Surrogate-model predictions

Compound & Space group & Case & Functional & Remark & Result \\
\hline
monoclinic hafnia & P21/c & Hf-site Ba adjacent to vanadium in an interstitial position & estimated HSE06 & shallow levels aren't counted & (0/−) acceptor level above the valence band 3.74 eV \\
zinc-blende SiC & - & Be_Si-H_Si complex & estimated HSE06 & - & binding energy (positive if they attract) (Fermi level at the conduction band's bottom) -0.55 eV \\